## Cu2HgS2SiTe2 (C2, no. 5), nitrogen at the sulfur position (NS), in the growth that favours it most
ML-r2SCAN with HSE06 band edges results
remark: further charges may be stable
E_form (E_F at midgap): 2.8 eV

## Ag2Ga2Se3S (C2), F on Se's site, in the growth that favours it most
ML-r2SCAN with HSE06 band edges results
remark: further charges may be stable
E_form (E_F at midgap): 1.3 eV